# Estimates from a network trained on simulations (not calculations)

Task: estimate the ML-r²SCAN with HSE06 band edges result for interstitial H in GaVO4 (space group Cmcm) (in the growth that favours it most) (remark: further charges may be stable).
Answer: defect formation energy with EF halfway between the VBM and CBM 0.24 eV

Q: What does ML-r²SCAN+rVV10 give for amorphous hafnium zirconium niobium aluminum oxide (Zr/(Hf+Zr+Nb+Al) = 0.22, Nb/(Hf+Zr+Nb+Al) = 0.2, Al/(Hf+Zr+Nb+Al) = 0.12) (remark: a learned potential made the glass)?
A: The Young's modulus is 132 GPa.

Task: estimate the ML-r²SCAN+rVV10 with HSE06 band edges result for the Ir(110)/monolayer HfSe2 contact (remark: this method failed a lab check).
Answer: Schottky barrier height for electrons 0.42 eV

Q: What does ML-r²SCAN give for a crystalline IrZrN2/HfO2 gate stack (remark: a learned potential made the glass)?
A: The rigid work of separation is 1.92 J m⁻².

Task: estimate the ML-r²SCAN+rVV10 result for a-HfLaON (29.1 at.% Hf, 8.2 at.% La, 47 at.% O and 15.7 at.% N) (remark: a learned potential made the glass).
Answer: density 8.88 g/cm^3

Task: estimate the ML-r²SCAN result for the (10-11) surface of La2Y2Mg6Cu (space group P-62m).
Answer: surface formation energy 0.95 J m⁻²

Q: What does ML-r²SCAN+U+rVV10 give for Mn2V2O7 (space group P-1, no. 2)?
A: The bulk modulus K is 91 GPa.

Task: estimate the ML-r²SCAN+rVV10 result for TlTaSe3 (space group Pnma, no. 62).
Answer: hole effective mass mh* 0.75 m0

Task: estimate the ML-HSE06 + spin-orbit coupling result for In0.125Ga0.875As0.25P0.75/GaAs on Si(001) (remark: this method failed a lab check).
Answer: barrier height for electrons going from the first layer to the second layer -0.07 eV

Task: estimate the ML-r²SCAN result for a PtV/HfSiO4 gate stack (remark: a learned potential made the glass; this method failed a lab check).
Answer: effective workfunction Φ_eff 4.59 eV

Task: estimate the ML-r²SCAN result for an isolated Th solute atom in face-centered cubic Rh.
Answer: ΔH_sol (elemental solute reference) -1.15 eV

Task: estimate the ML-r²SCAN result for La44CuRu7Rh8W14 (space group P-6m2, no. 187).
Answer: plasma energy 1.57 eV

Task: estimate the ML-r²SCAN+rVV10 result for C8H6N4OS (space group P-1, no. 2).
Answer: predicted band-gap energy 2.59 eV

Q: What does ML-r²SCAN give for FeSn2C (space group Cmce, no. 64)?
A: The ΔEf is 0.19 eV per atom.

Q: What does ML-r²SCAN give for ZrTi2C2 (space group P-3m1, no. 164)?
A: The shear modulus G is 77 GPa.

Task: estimate the ML-r²SCAN+rVV10 with HSE06 band edges result for orthorhombic Li2PdO2(001) deposited on cubic SrTiO3(110), coincidence cell 2.
Answer: barrier height for holes going from the film to the substrate 1.48 eV

Q: What does ML-r²SCAN+rVV10 with HSE06 band edges give for the MAX-phase Ti2AlN(0001)/orthorhombic SrCaGe(100) interface (remark: this method failed a lab check)?
A: The Schottky barrier height for electrons is 0.34 eV.

Task: estimate the ML-r²SCAN result for Hf3ZrN (space group Pm, no. 6).
Answer: plasma energy ħω_p (r2SCAN) 2.69 eV

Q: What does ML-r²SCAN with hybrid band edges give for monolayer MoSe2 with a Hf0.6Mg0.4O1.6 overlayer (remark: a learned potential made the glass; this method failed a lab check)?
A: The conduction band discontinuity (insulator relative to the semiconductor) is 2.48 eV.

Q: What does ML-RPBE give for a (111)-oriented surface of PdGa2Se4 (space group P2_1/c, no. 14)?
A: The ΔE_H (RPBE) is 0.07 eV.

Task: estimate the ML-RPBE result for the (010) surface of Pr3SbAs2 (space group Immm).
Answer: ΔE_H (RPBE) 0.39 eV

Q: What does ML-r²SCAN+rVV10 give for amorphous germanium tungsten gallium oxide (Ge0.76W0.17Ga0.07O2.135) (remark: a learned potential made the glass)?
A: The Young's modulus is 40.9 GPa.

Task: estimate the ML-r²SCAN result for a (11-20)-oriented surface of Y3V2Si3 (space group P6_3/mcm, no. 193).
Answer: E_vac − EF 3.33 eV

Q: What does ML-r²SCAN give for a dilute Zn solute in Ag (space group Fm-3m)?
A: The ΔH_sol (elemental solute reference) is -0.06 eV.

Q: What does ML-r²SCAN give for a (11-21)-oriented surface of ZrFeIn (space group P-62m, no. 189)?
A: The surface formation energy is 1.48 J m⁻².

Task: estimate the ML-r²SCAN+rVV10 with HSE06 band edges result for cubic BaF2(111) deposited on monoclinic MnPS3(001), coincidence cell 2.
Answer: barrier height for holes going from the film to the substrate -2.32 eV

Q: What does ML-r²SCAN give for Ba3ScCoSe3O3 (space group R-3c)?
A: The electron effective mass m* is 5.8 m0.

Q: What does ML-r²SCAN give for a crystalline Re3W/SiO2 gate stack (remark: a learned potential made the glass; this method failed a lab check)?
A: The effective workfunction Φ_eff is 4.52 eV.

Task: estimate the ML-r²SCAN+rVV10 result for the (100) surface of SnH19C17 (space group Pbcn).
Answer: valence band maximum below the vacuum level 4.50 eV

Q: What does ML-r²SCAN give for In-Pb-Si metallic glass (32 at.% Pb and 18 at.% Si, balance In) (remark: a learned potential made the glass)?
A: The ε(0) is 26.0.

Q: What does ML-r²SCAN+rVV10 give for Rb4AgAuAs2 (space group C2/m, no. 12)?
A: The hole effective mass mh* is 2.57 m0.

Q: What does ML-r²SCAN give for a neutral iridium vacancy (VIr) in Ca16Be3Ag4Ir2Pd5 (space group R3m, no. 160) (under iridium-rich conditions)?
A: The formation enthalpy is 1.51 eV.